Properties predicted by machine learning for real and hypothetical materials (not simulated directly)

crystal  symmetry  theory  remark  result
Se5S  C2/c  ML-r2SCAN  without LO-TO splitting  top optical phonon 341 cm-1
Hf2CrMnAu2Al2  P-4m2  ML-r2SCAN  -  energy of formation -0.37 eV/atom
scandium on amorphous zirconia, with 4.5 interfacial O atoms per nm²  -  ML-r2SCAN  a learned potential made the glass  unrelaxed work of separation 4.81 J/m²
cesium indium tungsten oxide CsInW2O8  P-3m1, #164  ML-HSE06  -  energy of formation -2.11 eV/atom
strontium palladium magnesium arsenide Sr2Pd6MgAs  C2/m, #12  ML-r2SCAN  -  plasma frequency 2.93 eV
Eu21FeMoPd2Au9  P4/mmm, #123  ML-PBEsol  -  phonon-limited resistivity at 300 K 72 μΩ cm
lanthanum scandate (001) (Pnma) with an AlInAs2 (100) (P-4m2) [zincblende (110)] overlayer  -  ML-r2SCAN+rVV10  this method failed a lab check  work of separation 1.88 J/m²
antimony (0001)–monolayer tin selenide interface  -  ML-r2SCAN+rVV10  -  unrelaxed work of separation 0.37 J/m²